Estimates, from a fitted model

For each compound: ML-estimated band gap E_g [eV]; ML-estimated volume per atom V₀ [Å³]; ML-estimated formation enthalpy [eV/atom]; ML-estimated relative permittivity
Bi2Te2.84S0.16: 0.20 33 -0.17 123
Ag3Te1.8Mg0.2Au: 0.66 23 -0.15 21.8
BBa2ClN2: 3.50 23 -1.7 9.9
LaCsGeSe4: 2.54 32 -1.4 11.2
Si0.068Ge0.916Sn0.0152Mg0.0008: 0.71 23 -0.02 16.2
CdRb2Ge3Se8: 2.24 30 -0.70 9.3
As2Se5: 1.80 27 -0.08 11.6
Cu1.7Ni0.3O4W: 2.33 12.6 -1.5 9.5
SrPdO3 [Pnma]: 1.34 12.3 -1.7 16.9
Rb0.25Cs0.75LuS2 [R-3m]: 3.83 28 -2.1 10.7
La2FeO5Cl: 2.10 14.6 -2.8 18.9
LiTa3Sm4S12: 0.99 21 -1.8 21.1
YAgSe2 [R-3m]: 1.87 25 -1.4 15.8
NaAl7S11: 3.57 20 -1.4 10.5
LaMgAu5O10: 1.94 13.1 -1.0 11.0
O8S2TmV: 2.65 12.5 -2.2 8.8